Estimated by a model fitted to DFT

* HfO2 (space group Pca21), Fe migration by the interstitial mechanism, polar orthorhombic, charge +3: ML-estimated r²SCAN migration barrier 2.87 eV
* rhombohedral FOY, vacancy-assisted diffusion of substitutional iron on yttrium sites, net charge -4: ML-predicted r²SCAN migration barrier 2.69 eV
* rutile O2Ti, vacancy-assisted diffusion of substitutional fluorine on oxygen sites, triply positive: ML-HSE06 migration barrier 0.95 eV
* corundum Al2O3, zirconium diffusing interstitially, net charge 0: ML-estimated r²SCAN migration barrier 2.31 eV
* orthorhombic N2OSi2, titanium diffusing interstitially, triply positive: ML-estimated HSE06 migration barrier 1 eV
* GaSb, gold diffusing interstitially, singly positive: ML-estimated r²SCAN migration barrier 0.32 eV
* MgO (space group Fm-3m), As migration by the vacancy mechanism, rock-salt, on O's site, paired with a vacancy of O, charge -1: ML-estimated r²SCAN migration barrier 4.69 eV
* zinc-blende BN, platinum diffusing interstitially, net charge 0: ML-predicted r²SCAN migration barrier 1.53 eV
* zinc-blende SZn, arsenic diffusing interstitially, triply positive: ML-predicted r²SCAN migration barrier 1.17 eV
* 3C-CSi, indium diffusing interstitially, net charge 0: ML-estimated r²SCAN migration barrier 1.95 eV
* GaN, vacancy-assisted diffusion of substitutional rhenium on gallium sites, net charge -4: ML-estimated r²SCAN migration barrier 2.49 eV
* YF3 (space group Pnma), Ta migration by the interstitial mechanism, orthorhombic, charge 0: ML-predicted r²SCAN migration barrier 1.1 eV
* monoclinic O2Zr, vanadium diffusing interstitially, doubly positive: estimated HSE06 migration barrier 2.77 eV
* Si (space group Fd-3m), Mn migration by the interstitial mechanism, diamond-cubic, charge +3: ML-r²SCAN migration barrier 0.88 eV
* Ge, manganese diffusing interstitially, singly positive: ML-r²SCAN migration barrier 0.34 eV
* β-Ga2O3, manganese diffusing interstitially, net charge 0: surrogate r²SCAN migration barrier 0.12 eV